Machine-learning estimates, not calculations

{"compound": "alpha-quartz SiO₂", "system": "copper interstitial paired with a scandium substitutional on silicon", "method": "surrogate hybrid DFT (HSE06)", "remark": "shallow levels aren't counted", "(0/+1) donor level above the valence band [eV]": 2.48}
{"compound": "zinc-blende InP", "space_group": "F-43m", "system": "S on P's site next to Ti on In's site", "method": "ML-predicted hybrid DFT (HSE06)", "remark": "shallow levels aren't counted", "(+1/+2) double donor level below the conduction band [eV]": 0.95}
{"compound": "ZrSiO₄", "space_group": "I4₁/amd", "system": "tin substitutional on zirconium paired with a lanthanum substitutional on zirconium", "method": "ML-hybrid DFT (HSE06)", "complex binding energy (neutral defects, energy released on pairing) [eV]": 0.2}
{"compound": "4H-SiC", "space_group": "P6₃mc", "system": "cobalt diffusing interstitially, +1 charge state", "method": "ML-estimated DFT (r2SCAN)", "migration barrier [eV]": 2.24}
{"compound": "monoclinic ZrO2", "space_group": "P21/c", "system": "Sc on Zr's site next to interstitial Ni", "method": "ML-estimated hybrid DFT (HSE06)", "remark": "shallow levels aren't counted", "(+1/+2) double donor level above the valence band [eV]": 1.18}
{"compound": "monoclinic HfO₂", "system": "vanadium interstitial paired with an yttrium substitutional on hafnium", "method": "surrogate hybrid DFT (HSE06)", "remark": "shallow levels aren't counted", "(-1/0) acceptor level above the valence band [eV]": 4.24}
{"compound": "α-Al₂O₃", "system": "strontium substitutional on aluminum paired with a lanthanum substitutional on aluminum", "method": "surrogate hybrid DFT (HSE06)", "complex binding energy (neutral defects, energy released on pairing) [eV]": 0.63}
{"compound": "C", "space_group": "Fd-3m", "system": "Si on C's site next to interstitial Co", "method": "ML-estimated hybrid DFT (HSE06)", "remark": "shallow levels aren't counted", "(0/+1) donor level above the valence band [eV]": 3.83}
{"compound": "hafnon (HfSiO₄)", "system": "zirconium substitutional on hafnium paired with a silicon-on-hafnium antisite", "method": "ML-estimated hybrid DFT (HSE06)", "remark": "shallow levels aren't counted", "(0/+1) donor level above the valence band [eV]": 0.62}
{"compound": "2H-MoS₂", "system": "selenium substitutional on sulfur paired with a lithium substitutional on molybdenum", "method": "ML-predicted hybrid DFT (HSE06)", "remark": "shallow levels aren't counted", "(-1/0) acceptor level above the valence band [eV]": 0.26}
{"compound": "rutile GeO₂", "system": "hydrogen interstitial paired with a chlorine substitutional on oxygen", "method": "surrogate hybrid DFT (HSE06)", "complex binding energy (neutral defects, energy released on pairing) [eV]": -0.11}
{"compound": "InGaZnO₄", "space_group": "P2/m", "system": "silicon substitutional on gallium paired with a calcium substitutional on indium, modeled as an ordered alloy", "method": "ML-predicted hybrid DFT (HSE06)", "complex binding energy ((Ca_In–Si_Ga)⁺¹ formed from Ca_In⁰ + Si_Ga⁺¹, energy released on pairing) [eV]": 0.21}
{"compound": "GaN", "system": "yttrium substitutional on gallium paired with an yttrium substitutional on gallium", "method": "surrogate hybrid DFT (HSE06)", "complex binding energy (EF at midgap, energy released on pairing) [eV]": -0.11}
{"compound": "beta-Ga₂O₃", "space_group": "C2/m", "system": "hydrogen interstitial paired with a strontium substitutional on gallium", "method": "ML-estimated hybrid DFT (HSE06)", "remark": "shallow levels aren't counted", "(0/+1) donor level above the valence band [eV]": 0.61}
{"compound": "AlN", "system": "tantalum substitutional on aluminum paired with a tin substitutional on aluminum", "method": "surrogate hybrid DFT (HSE06)", "remark": "shallow levels aren't counted", "(-1/0) acceptor level above the valence band [eV]": 4.77}
{"compound": "cubic BAs", "system": "potassium interstitial paired with a chlorine substitutional on arsenic", "method": "estimated hybrid DFT (HSE06)", "remark": "shallow levels aren't counted", "(+1/+2) double donor level above the valence band [eV]": 0.55}
{"compound": "GaSb", "system": "vacant gallium site paired with a copper substitutional on gallium", "method": "ML-hybrid DFT (HSE06)", "complex binding energy (EF at the CBM, energy released on pairing) [eV]": -0.9}
{"compound": "β-Si3N4", "space_group": "P63/m", "system": "Re on Si's site next to interstitial O", "method": "ML-hybrid DFT (HSE06)", "remark": "shallow levels aren't counted", "(+1/+2) double donor level above the valence band [eV]": 0.5}
{"compound": "rutile TiO₂", "system": "vacant oxygen site paired with a beryllium substitutional on titanium", "method": "ML-hybrid DFT (HSE06)", "complex binding energy ((Be_Ti–Va_O)⁰ formed from Be_Ti⁻² + Va_O⁺², energy released on pairing) [eV]": 0.62}
{"compound": "bixbyite In₂O₃", "space_group": "Ia3̄", "system": "indium-vacancy-assisted migration of indium-site iron, -4 charge state", "method": "estimated hybrid DFT (HSE06)", "migration barrier [eV]": 1.82}
{"compound": "Si", "system": "sodium interstitial paired with the fluorine interstitial", "method": "ML-hybrid DFT (HSE06)", "complex binding energy (neutral defects, energy released on pairing) [eV]": 1.5}
{"compound": "hexagonal La₂O₃", "system": "cobalt interstitial paired with a nitrogen substitutional on oxygen", "method": "surrogate hybrid DFT (HSE06)", "remark": "shallow levels aren't counted", "(+6/+7) transition level above the valence band [eV]": 0.94}
{"compound": "Y2O3", "space_group": "Ia-3", "system": "As migration by the vacancy mechanism, bixbyite, on Y's site, paired with a vacancy of Y, charge -1", "method": "ML-DFT (r2SCAN)", "migration barrier [eV]": 2.78}
{"compound": "MgO", "system": "chlorine interstitial paired with an iron substitutional on magnesium", "method": "ML-estimated hybrid DFT (HSE06)", "complex binding energy (neutral defects, energy released on pairing) [eV]": 0.87}